Estimates, from a fitted model

# ML-estimated total thermal conductivity [W m⁻¹ K⁻¹]
KBiSO | 1.1
Ca₅Cu₆O₄S₇ | 1.8
CsCrS₂ | 1.6
BaZn₂Sb₂O₈ | 2.0
TaIn3O7 | 2.6
Mn₆InClO₂₂ | 2.7
Ca₂.₈₈Fe₀.₀₉Mn₀.₀₃Al₂Si₂.₇₆Ti₀.₂₄O₁₂ | 5.9
CaTlBS₃ | 1.0
Se₃Cl₂ | 1.0
Al₁₂Tb₃Mn₄ | 7.8
FeGeN₂ | 20
BBrCaF₄ | 1.7
Mn₃As₂S₆ | 2.1
Al3W2S2Cl17 | 1.1
Al₀.₈₁B₀.₁₉N | 12
LuGaO₃ | 10
Na₃AlAs₂ | 1.7
SrPt₂Sn₂ | 22
AgKBr₂ | 0.67
KTa₃O₇F₂ | 2.8
Sr₀.₉Ba₀.₁ | 14
LaScWO₆ | 3.0
EuCo₀.₆Ni₁.₄Sb₂ | 11
Mg₀.₀₅Si₀.₀₄₃₅Ge₀.₈₂₆₅Bi₀.₀₈Te | 0.9
hafnium diarsenide | 4.7
Fe₂Mo(PbO₂)₆ | 1.1
Au₃SbP₇ | 3.8
F4̄3m HfNiPt | 7.5
Co₀.₂₆CuSn₁.₇₄S₄ | 1.2
RbIn(TeO4)2 | 3.2
Pb₀.₉₂Si₀.₀₈Te | 1.5
Ca₆Ga₅N₉ | 5.2